## largely disordered AlBa on amorphous ZrO2 with 7 O/nm² between them
ML-r2SCAN results
remark: a learned potential made the glass; this method failed a lab check
gate electrode EWF: 3.46 eV

## Ag<sub>24</sub>As<sub>7</sub>PS<sub>32</sub> [#8], As-on-Ag antisite, at the chemical potential limit most favorable to the defect
ML-r2SCAN with HSE06 band edges results
remark: further charges may be stable
formation energy ΔE<sub>f</sub> with the Fermi level at the center of the bandgap: 1.25 eV

## VCaSi [#62]
ML-r2SCAN results
shear modulus μ: 42.2 GPa

## NaBiGeSe<sub>3</sub> [#11]
ML-r2SCAN+rVV10 results
effective mass (holes): 0.81 m0

## Sr<sub>3</sub>Ac<sub>2</sub>In<sub>4</sub>O<sub>12</sub> [#2], (100) slab, from the bulk band edges
ML-HSE06 results
IP: 5.55 eV

## PdCu<sub>3</sub>/CdZnTe<sub>2</sub>(110) Schottky contact
ML-r2SCAN with HSE06 band edges results
remark: this method failed a lab check
n-type Schottky barrier: 0.60 eV

## Na<sub>3</sub>NpPu<sub>2</sub>Se<sub>6</sub> [#12]
ML-HSE06 results
predicted E<sub>g</sub>: 1.64 eV

## ScSiTe [#198]
ML-r2SCAN results
remark: without LO-TO splitting
highest phonon wavenumber at q = 0 (without LO–TO splitting): 323 cm^-1